Estimated by a model fitted to DFT

Formula, Symmetry, System, Method, Result
monoclinic hafnium dioxide, P21/c, defect pair of a strontium-on-hafnium substitution and a molybdenum-on-hafnium substitution, ML-estimated HSE06 hybrid DFT, binding energy of the complex (energy cost of separating the pair) for Mo_Hf^•• + Sr_Hf′′ -> (Mo_Hf-Sr_Hf)^× 1.21 eV
hexagonal La2O3, P-3m1, C on O's site next to interstitial F, ML-estimated HSE06 hybrid DFT, binding energy of the complex (energy cost of separating the pair) for C_O^•••• + F_i′ -> (C_O-F_i)^••• 1.69 eV
elemental silicon (Si), -, defect pair of oxygen at an interstitial site and nickel at an interstitial site, ML-HSE06 hybrid DFT, binding energy of the complex (energy cost of separating the pair) for EF at the VBM 0.36 eV
low quartz (silicon dioxide), -, defect pair of the silicon self-interstitial and an yttrium-on-silicon substitution, ML-predicted HSE06 hybrid DFT, binding energy of the complex (energy cost of separating the pair) for neutral defects 4.62 eV
rutile titania, -, defect pair of a tungsten-on-titanium substitution and an arsenic-on-oxygen substitution, ML-predicted HSE06 hybrid DFT, binding energy of the complex (energy cost of separating the pair) for neutral defects 1.7 eV
rhombohedral lanthanum aluminum oxide, -, defect pair of a vacant lanthanum site and a manganese-on-aluminum substitution, ML-predicted HSE06 hybrid DFT, binding energy of the complex (energy cost of separating the pair) for Mn_Al^•• + Va_La′ -> (Mn_Al-Va_La)^• 1.07 eV
2H-tungsten(IV) selenide, -, defect pair of a silicon-on-tungsten substitution and a carbon-on-tungsten substitution, surrogate HSE06 hybrid DFT, binding energy of the complex (energy cost of separating the pair) for EF at midgap 0.3 eV
cubic indium sesquioxide, -, defect pair of a titanium-on-indium substitution and a beryllium-on-indium substitution, estimated HSE06 hybrid DFT, binding energy of the complex (energy cost of separating the pair) for neutral defects 1.94 eV
beta-gallia, C2/m, defect pair of a zinc-on-gallium substitution and a molybdenum-on-gallium substitution, surrogate HSE06 hybrid DFT, binding energy of the complex (energy cost of separating the pair) for neutral defects 2.68 eV
2H-MoS2, P63/mmc, Si on S's site next to Y on Mo's site, estimated HSE06 hybrid DFT, binding energy of the complex (energy cost of separating the pair) for Si_S^× + Y_Mo′′ -> (Si_S-Y_Mo)′′ 0.24 eV
indium(III) phosphide (InP), -, defect pair of a phosphorus-on-indium antisite and a niobium-on-indium substitution, ML-predicted HSE06 hybrid DFT, binding energy of the complex (energy cost of separating the pair) for Nb_In^• + P_In^•• -> (Nb_In-P_In)^••• -0.36 eV
monoclinic zirconium oxide, -, defect pair of a phosphorus-on-oxygen substitution and a lanthanum-on-zirconium substitution, ML-HSE06 hybrid DFT, binding energy of the complex (energy cost of separating the pair) for neutral defects 2.66 eV
4H-carborundum, -, defect pair of vanadium at an interstitial site and a niobium-on-silicon substitution, ML-estimated HSE06 hybrid DFT, binding energy of the complex (energy cost of separating the pair) for Nb_Si^• + vanadium_i^•• -> (Nb_Si-vanadium_i)^••• -0.17 eV
gallium(III) nitride (GaN), -, defect pair of nickel at an interstitial site and a sulfur-on-nitrogen substitution, ML-HSE06 hybrid DFT, binding energy of the complex (energy cost of separating the pair) for neutral defects 0.05 eV
aluminium nitride (AlN), -, defect pair of a manganese-on-aluminum substitution and a gallium-on-aluminum substitution, ML-predicted HSE06 hybrid DFT, binding energy of the complex (energy cost of separating the pair) for EF at midgap -0.04 eV
alpha-quartz GeO2, P3121, Li on Ge's site next to Mg on Ge's site, surrogate HSE06 hybrid DFT, binding energy of the complex (energy cost of separating the pair) for Li_Ge′′ + Mg_Ge′′ -> (Li_Ge-Mg_Ge)′′′′ -1.53 eV
dicopper oxide (Cu2O), Pn-3m, defect pair of vanadium at an interstitial site and beryllium at an interstitial site, estimated HSE06 hybrid DFT, binding energy of the complex (energy cost of separating the pair) for Be_i^× + vanadium_i^• -> (Be_i-vanadium_i)^• 0.91 eV
gallium(III) arsenide (GaAs), -, defect pair of a manganese-on-gallium substitution and an aluminum-on-gallium substitution, ML-estimated HSE06 hybrid DFT, binding energy of the complex (energy cost of separating the pair) for EF at the CBM 0.03 eV
indium gallium zinc oxide (InGaZnO4), P2/m, "defect pair of a niobium-on-zinc substitution and a bromine-on-oxygen substitution, alloy in an ordered configuration", ML-estimated HSE06 hybrid DFT, binding energy of the complex (energy cost of separating the pair) for EF at the VBM -1.25 eV
CuAu-type InGaAs2, -, "defect pair of fluorine at an interstitial site and an antimony-on-indium substitution, alloy in an ordered configuration", ML-HSE06 hybrid DFT, binding energy of the complex (energy cost of separating the pair) for neutral defects 1.26 eV
α-aluminium oxide, -, defect pair of lithium at an interstitial site and a vacant aluminum site, ML-estimated HSE06 hybrid DFT, binding energy of the complex (energy cost of separating the pair) for Va_Al^•• + Li_i^• -> (Va_Al-Li_i)^••• 0.49 eV
sphalerite (zinc(II) sulfide), -, defect pair of beryllium at an interstitial site and an indium-on-zinc substitution, ML-HSE06 hybrid DFT, binding energy of the complex (energy cost of separating the pair) for neutral defects 0.17 eV
hafnium zirconate (HfZrO4), Pc, "defect pair of a phosphorus-on-zirconium substitution and a germanium-on-zirconium substitution, alloy in an ordered configuration", ML-HSE06 hybrid DFT, binding energy of the complex (energy cost of separating the pair) for Ge_Zr′′ + P_Zr′ -> (Ge_Zr-P_Zr)′′′ 0.35 eV
MgO, Fm-3m, As on Mg's site next to Ca on Mg's site, ML-predicted HSE06 hybrid DFT, binding energy of the complex (energy cost of separating the pair) for neutral defects 0.24 eV
wurtzite BeO, P63mc, Re on Be's site next to Ti on Be's site, ML-estimated HSE06 hybrid DFT, binding energy of the complex (energy cost of separating the pair) for Re_Be′′ + Ti_Be′′ -> (Re_Be-Ti_Be)′′′′ 0.64 eV
h-BN, P63/mmc, K on B's site next to N on B's site, ML-estimated HSE06 hybrid DFT, binding energy of the complex (energy cost of separating the pair) for EF at the VBM 0.88 eV
cubic calcium difluoride, -, defect pair of a tin-on-calcium substitution and a lanthanum-on-calcium substitution, ML-HSE06 hybrid DFT, binding energy of the complex (energy cost of separating the pair) for La_Ca^• + Sn_Ca^•• -> (La_Ca-Sn_Ca)^••• -0.56 eV
sinoite (disilicon dinitride oxide), -, defect pair of a manganese-on-silicon substitution and a beryllium-on-silicon substitution, ML-HSE06 hybrid DFT, binding energy of the complex (energy cost of separating the pair) for Be_Si′ + Mn_Si^× -> (Be_Si-Mn_Si)′ 1.37 eV
cubic BAs, F-43m, O on As's site next to a vacancy of As, ML-predicted HSE06 hybrid DFT, binding energy of the complex (energy cost of separating the pair) for EF at the VBM 0.18 eV
zinc-blende SiGe, -, "defect pair of copper at an interstitial site and a nitrogen-on-germanium substitution, alloy in an ordered configuration", ML-HSE06 hybrid DFT, binding energy of the complex (energy cost of separating the pair) for N_Ge′ + Cu_i^• -> (N_Ge-Cu_i)^× 1.37 eV
cubic yttrium(III) oxide, Ia-3, defect pair of a vacant oxygen site and an arsenic-on-oxygen substitution, ML-HSE06 hybrid DFT, binding energy of the complex (energy cost of separating the pair) for As_O′ + Va_O^• -> (As_O-Va_O)^× 0.99 eV
ceria (cerium(IV) oxide), Fm-3m, defect pair of a vacant oxygen site and a carbon-on-oxygen substitution, ML-HSE06 hybrid DFT, binding energy of the complex (energy cost of separating the pair) for C_O′′ + Va_O^• -> (C_O-Va_O)′ 0.77 eV